Machine-learning estimates, not calculations

crystal; space group; case; theory; remark; transition level above valence band (+1/0) [eV]
wurtzite BeO; P63mc; Ni on Be's site next to Si on Be's site; ML-estimated HSE06 hybrid DFT; shallow levels aren't counted; 5.81